Surrogate-model predictions

Within surrogate r2SCAN+rVV10, R-3c AlF3(10-14) on F-43m BAs(110) is found to have an ideal work of separation of 0.72 J/m2. Within surrogate r2SCAN+rVV10, orthorhombic Pt2Ge3(100) on a rhombohedral NaHoS2(0001) substrate (remark: this method failed a lab check: work of separation) is found to have an ideal work of separation of 0.82 J/m2. α-Ti3SiC2(0001) on an orthorhombic Nb5B6(010) substrate was studied in surrogate r2SCAN+rVV10, where its ideal work of separation equals 4.78 J/m2. Within surrogate r2SCAN+rVV10, Pt(001) on LaInO3(001) (orthorhombic perovskite structure) (remark: this method failed a lab check: a work of adhesion's change between two substrates) is found to have an ideal work of separation of 1.83 J/m2. Within surrogate r2SCAN+rVV10, the Rh(001)/Ta2O5(111) interface (remark: this method failed a lab check: a work of adhesion's change between two substrates) is found to have an ideal work of separation of 1.4 J/m2. Within surrogate r2SCAN+rVV10, cubic RbBr(110) on an orthorhombic RuSb2(101) substrate is found to have an ideal work of separation of 0.37 J/m2. Within surrogate r2SCAN+rVV10, tetragonal CdZnTe2(100) [zincblende (110)] on a cubic CdTe(100) substrate is found to have an ideal work of separation of 0.35 J/m2. cubic Co2MnSi(111) on a monoclinic PbTi3O7(101) substrate was studied in surrogate r2SCAN+rVV10 (remark: this method failed a lab check: work of separation), where its ideal work of separation equals 1.7 J/m2. Within surrogate r2SCAN+rVV10, orthorhombic Ta3S2(010) on a cubic CaS(100) substrate (remark: this method failed a lab check: work of separation) is found to have an ideal work of separation of 0.33 J/m2. Cu3Au-type NbIr3(100) on an orthorhombic CaZrO3(100) substrate was studied in surrogate r2SCAN+rVV10 (remark: this method failed a lab check: work of separation), where its ideal work of separation equals 2.36 J/m2. Within surrogate r2SCAN+rVV10, R-3c InF3(0001) on Pnma YAlO3(110) is found to have an ideal work of separation of 1.43 J/m2. hexagonal VP(10-10) on an enargite-type Cu3PSe4(010) substrate was studied in surrogate r2SCAN+rVV10 (remark: this method failed a lab check: work of separation), where its ideal work of separation equals 1.15 J/m2. Within surrogate r2SCAN+rVV10, hexagonal BaAg5(0001) on a cubic PbS(100) substrate (remark: this method failed a lab check: work of separation) is found to have an ideal work of separation of 1.05 J/m2. hexagonal VB2(10-11) on an orthorhombic TlAgTe(100) substrate was studied in surrogate r2SCAN+rVV10 (remark: this method failed a lab check: work of separation), where its ideal work of separation equals 0.8 J/m2. TiSi2(111) [Fddd] on a tetragonal MgF2(100) substrate was studied in surrogate r2SCAN+rVV10 (remark: this method failed a lab check: work of separation), where its ideal work of separation equals 0.26 J/m2. cubic ScAs(100) on a face-centered cubic Au(100) substrate was studied in surrogate r2SCAN+rVV10, where its ideal work of separation equals 1.7 J/m2. rhombohedral Pt2Te3(0001) on a tetragonal CuAu(001) substrate was studied in surrogate r2SCAN+rVV10, where its ideal work of separation equals 1.59 J/m2. Within surrogate r2SCAN+rVV10, pyrite CoS2(100) on a hexagonal MnSb(10-10) substrate is found to have an ideal work of separation of 1.41 J/m2. Within surrogate r2SCAN+rVV10, Fm-3m CoSi2(111) on Cmc21 Si2N2O(010) (remark: this method failed a lab check: work of separation) is found to have an ideal work of separation of 2.04 J/m2. Within surrogate r2SCAN+rVV10, hexagonal La(0001) on a hexagonal ZnS(0001)A substrate (remark: this method failed a lab check: work of separation) is found to have an ideal work of separation of 1.8 J/m2. Within surrogate r2SCAN+rVV10, Imma BaAg2(011) on P-3m1 SrMg2Sb2(10-11) (remark: this method failed a lab check: work of separation) is found to have an ideal work of separation of 0.73 J/m2. Within surrogate r2SCAN+rVV10, rhombohedral BaNiF6(11-20) on a tetragonal CuGaS2(101) substrate is found to have an ideal work of separation of 0.6 J/m2. Within surrogate r2SCAN+rVV10, P63/mmc TiSe(10-10) on Fm-3m Rh(100) is found to have an ideal work of separation of 3.39 J/m2. B2 PrHg(111) on a cubic Co2MnSi(111) substrate was studied in surrogate r2SCAN+rVV10, where its ideal work of separation equals 3.24 J/m2. Within surrogate r2SCAN+rVV10, cubic VH2(110) on a tetragonal MoO2(001) substrate is found to have an ideal work of separation of 2.46 J/m2. Within surrogate r2SCAN+rVV10, tetragonal Zr2Si(101) on a cubic NbO(100) substrate is found to have an ideal work of separation of 3.08 J/m2. Pm-3m YbIn(100) on P-31m Ta2N(0001) was studied in surrogate r2SCAN+rVV10, where its ideal work of separation equals 3.25 J/m2. Within surrogate r2SCAN+rVV10, Pnma Ir2Si(010) on R-3m CaCN2(01-12) (remark: this method failed a lab check: work of separation) is found to have an ideal work of separation of 1.01 J/m2. Within surrogate r2SCAN+rVV10, Fm-3m AcH2(111) on P63/mmc Tl(10-10) is found to have an ideal work of separation of 0.92 J/m2. rhombohedral RbNdS2(0001) on an orthorhombic CuSbS2(001) substrate was studied in surrogate r2SCAN+rVV10, where its ideal work of separation equals 0.32 J/m2. Within surrogate r2SCAN+rVV10, Pm-3m HfIr3(100) on Cmcm SrSn(111) is found to have an ideal work of separation of 3.39 J/m2. Pmmn Cu3Ge(001) on Pnma Ni3B(010) was studied in surrogate r2SCAN+rVV10, where its ideal work of separation equals 4.39 J/m2.